Estimated by a model fitted to DFT

With ML-predicted r²SCAN+rVV10, we obtain for BaMoO₃(100) deposited on In₆S₇(101) (remark: this method failed a lab check: work of separation) a work of interfacial separation of 1.05 J/m2.